- P63/mmc V2GaC(0001) on top of I4/mcm Ta2Si(101): ML-r2SCAN+rVV10 shortest nearest-neighbor distance across the interface 2.4 angstrom
- Pm-3m HoTl(110) on top of Cmcm TaB(010): ML-r2SCAN+rVV10 shortest nearest-neighbor distance across the interface 2.8 angstrom
- Pnma PtGe(001) on top of Fm-3m SrSe(100): ML-r2SCAN+rVV10 shortest nearest-neighbor distance across the interface 2.6 angstrom
- Fm-3m Au(100) on Cmcm BaPdS2(010): ML-r2SCAN+rVV10 shortest nearest-neighbor distance across the interface 2.6 angstrom
- Pmmn TaNi3(010) on top of F-43m GaAs(100): ML-r2SCAN+rVV10 shortest nearest-neighbor distance across the interface 2.3 angstrom
- I4/mcm Ta2Si(112) on top of Fd-3m ZnGa2O4(110): ML-r2SCAN+rVV10 shortest nearest-neighbor distance across the interface 1.9 angstrom
- Pnma CaH2(001) on P-3m1 AgScSe2(10-14): ML-r2SCAN+rVV10 shortest nearest-neighbor distance across the interface 1.8 angstrom
- Fm-3m PtIn2(110) on top of F-43m CaS(110): ML-r2SCAN+rVV10 shortest nearest-neighbor distance across the interface 2.6 angstrom
- Pnma SrHfO3(010) on top of Pnnm FeAs2(101): ML-r2SCAN+rVV10 shortest nearest-neighbor distance across the interface 1.9 angstrom
- P-3m1 Sb2Te(0001) on top of Pca21 ZrO2(100), lattice match 2: ML-r2SCAN+rVV10 shortest nearest-neighbor distance across the interface 3.0 angstrom
- Pnma Ir3Si4(100) on top of Fm-3m Al(111): ML-r2SCAN+rVV10 shortest nearest-neighbor distance across the interface 2.4 angstrom
- P4/mmm Ca3BN3(110) on top of Fd-3m Ge(100), lattice match 4: ML-r2SCAN+rVV10 shortest nearest-neighbor distance across the interface 2.0 angstrom
- Pnma LaScO3(001) on top of Pnma Ca2SiO4(010), lattice match 2: ML-r2SCAN+rVV10 shortest nearest-neighbor distance across the interface 2.2 angstrom
- F-43m CdTe(110) on Fm-3m BaTe(100): ML-r2SCAN+rVV10 shortest nearest-neighbor distance across the interface 3.0 angstrom
- Pmc21 InGaN2(100) [wurtzite (11-20)] on C2/m Ga2O3(100): ML-r2SCAN+rVV10 shortest nearest-neighbor distance across the interface 1.9 angstrom
- P21/m V2O5(001) on R-3c AlF3(10-14): ML-r2SCAN+rVV10 shortest nearest-neighbor distance across the interface 2.0 angstrom
- R-3m Ba3V2O8(01-12) on top of R-3m KSmS2(10-14): ML-r2SCAN+rVV10 shortest nearest-neighbor distance across the interface 2.3 angstrom
- Fm-3m Li2S(110) on top of P63/mmc Ru(0001), lattice match 2: ML-r2SCAN+rVV10 shortest nearest-neighbor distance across the interface 2.4 angstrom
- F-43m LiZnN(110) on top of F-43m ScAuSn(110): ML-r2SCAN+rVV10 shortest nearest-neighbor distance across the interface 2.1 angstrom
- P4/nmm LaSF(001) on top of Fm-3m NaI(110), lattice match 4: ML-r2SCAN+rVV10 shortest nearest-neighbor distance across the interface 2.8 angstrom
- R-3m KErTe2(10-14) on top of Pmc21 ScAlN2(110) [wurtzite (10-10)]: ML-r2SCAN+rVV10 shortest nearest-neighbor distance across the interface 2.3 angstrom
- P63/mmc MnSb(10-10) on top of I-42d MgSiAs2(110): ML-r2SCAN+rVV10 shortest nearest-neighbor distance across the interface 2.5 angstrom
- P-3m1 Sc2C(0001) on top of Fm-3m TaN(100): ML-r2SCAN+rVV10 shortest nearest-neighbor distance across the interface 2.2 angstrom
- Cmcm HfTe5(010) on top of Fm-3m PbS(100): ML-r2SCAN+rVV10 shortest nearest-neighbor distance across the interface 3.5 angstrom